These calculated values have been blurred a little, so none is exact.

Based on approximate r2SCAN+rVV10 with HSE06 band edges, the barrier height for holes going from the bottom layer to the top layer for Mo0.75W0.25Se2 on ZrNBr (remark: this method failed a lab check: barrier for holes) is estimated at -1.4 eV.
At the approximate r2SCAN+rVV10 with HSE06 band edges level, the Φ$_{Bp}$ for a Zn(10$\bar{1}$0)/ZnPdF$_6$(01$\bar{1}$2) Schottky contact (remark: this method failed a lab check: a barrier's change between two metals on one substrate) is 3.60 eV.
The approximate r²SCAN result for the segregation energy per defect of a Σ17(410) molybdenum grain boundary with oxygen in interstice 1 and sulfur replacing the host atom at the compact site is -2.22 eV.
Evaluating the E$_{mig}$ for 3D diffusion for diffusion of interstitial Hf in diamond-cubic Ge (q=+2, unpaired electrons: 2) with approximate r²SCAN gives about 1.2 eV.
At the approximate HSE level, the interfacial segregation energy relative to bulk Si$_{0.75}$Ge$_{0.25}$ for Zn in place of Ge or Si at the interface of Si on Si0.75Ge0.25(001) (1.66×10¹⁴ per cm²) (remark: the alloy is an ordered stand-in) is about -0.1 eV.
Question: For diffusion of Au-site Mo via Au vacancies in fcc Au, what is the E$_{mig}$ for 3D diffusion in approximate r²SCAN? Answer: about 1.04 eV.
The short answer is that the approximate r2SCAN (VASP, relaxed) E$_{seg}$ relative to the bulk for substitutional P on Si site 2 (3 Ge and 1 Si neighbors) in layer 4 of the a-Ti$_{0.50}$(Si,Ge)0.50/Si$_{0.5}$Ge$_{0.5}$ interface (sample 4) is about -0.33 eV.
According to approximate r²SCAN, the (3+/+) CTL above the VBM for the $\mathrm{C_{N}}$-$\mathrm{Zr_{Al}}$ complex in wurtzite AlN equals about -0.87 eV.
Within the approximate r²SCAN approximation, the monovacancy formation energy for diffusion of Ru-site Nb via Ru vacancies in hcp Ru takes the value about 2.58 eV.
Evaluating the (2+/+) CTL above the VBM for Al on Zr's site next to Si on Zr's site in monoclinic ZrO2 (P21/c) (remark: the host may rearrange around Al_Zr–Si_Zr(+1); the host may rearrange around Al_Zr–Si_Zr(+2)) with approximate PBE0 gives 0.4 eV.
We report the approximate r2SCAN (VASP, relaxed) E$_{seg}$ relative to the bulk for As substituting for Ge in atomic layer 1 (site 6, coordinated by 1 Ti, 1 Ge and 2 Si) in wide sample 6 of the interface between Si$_{0.5}$Ge$_{0.5}$ and amorphous Ti$_{0.50}$(Si,Ge)0.50 as about -1.1 eV.
The approximate HSE value of the binding energy E$_b$ (positive = bound) for neutral pair from neutral constituents for the $\mathrm{Au_{Si}}$-$\mathrm{C_{Si}}$ complex in diamond cubic Si is 0.61 eV.
Method: approximate r2SCAN+rVV10 with HSE06 band edges; property: barrier height for electrons going from the substrate to the film; structure: the CaS(100)/GdScO$_3$(001) interface (remark: 4f levels left out); value: -2.39 eV.
Property: work of separation without relaxation; system: 1L-HfSe$_2$/Ir(100) (remark: the sheet didn't stay whole); approximate r2SCAN+rVV10 value: 2.54 J m-2.
For reference, the approximate r²SCAN lowest energy found at a separation of 4.34 Å relative to the nearest-neighbor pair (charge state +2) for the $\mathrm{Ga_{In}}$-$\mathrm{Vac_{O}}$ complex in bixbyite In$_2$O$_3$ is 0.81 eV.
Approximate r2SCAN with HSE06 band edges predicts the Φ$_{Bn}$ for a Re contact on Si(001) to be 0.22 eV.
We report the approximate r²SCAN site energy w.r.t. the main interface site (substitutional, 1st Si atomic layer) for Cu as an interstitial at the interface of GaP on Si(001) (1.69×10¹⁴ per cm²) as about 0.00 eV.
